Crystal	Symmetry	Case	Method	Work function [eV]
Mn3NiGe2	Ibam	(011) surface	ML-r2SCAN	4.3